Surrogate-model predictions

formula; method; remark; work of separation [J/m^2]
film of Co₂Si(001) on ZnPtF₆(011̄2); ML-r²SCAN+rVV10; this method failed a lab check: work of separation; 1.24